Estimates, from a fitted model

Columns: ML-estimated volume per atom [Å³]; ML-estimated Debye temperature θ_D [K]; ML-estimated polycrystalline bulk modulus [GPa]; ML-estimated melting point [kelvins]
Cd0.9Cu0.1Se, 26.8 185 51 1300
Rb<sub>2</sub>Ge<sub>3</sub>Se<sub>4</sub>, 30.5 163 17.4 830
Bi<sub>2</sub>Ba<sub>3</sub>Si<sub>5</sub>O<sub>15</sub>F<sub>2</sub>, 14.60 367 77 1500
CuH<sub>6</sub>B<sub>2</sub>ClN<sub>7</sub>, 9.82 363 26.4 590
ErMg2Cu, 21.3 277 55 930
LiSi6Cl4O2, 21.8 304 25.2 760
VNaRb<sub>2</sub>Cl<sub>6</sub>, 26.3 207 21.6 870
ZrSr<sub>4</sub>N<sub>4</sub>, 19.58 328 78 1700
TbRbH<sub>2</sub>Si<sub>8</sub>O<sub>24</sub>, 14.59 419 44.1 1000
V<sub>3</sub>S<sub>9</sub>Rh, 17.60 319 50.1 1200
GaPrTi, 22.7 282 69 1500
Ba<sub>2</sub>BTe<sub>3</sub>Cl, 34.0 145 23.0 1100
V8H7ReO2Ru, 8.80 521 188 1400
I<sub>3</sub>N, 36.8 102 8.4 310
VKH<sub>2</sub>O<sub>4</sub>, 12.73 320 26.8 710
Ta2.98Zr0.02SiC (Cmcm), 14.17 389 255 2800